Surrogate-model predictions

According to ML-hybrid DFT (HSE06), Al on Y's site next to Sc on Y's site in cubic Y2O3 (Ia-3) (remark: shallow levels aren't counted) has a (0/+1) level's depth below the conduction band minimum of 4.73 eV.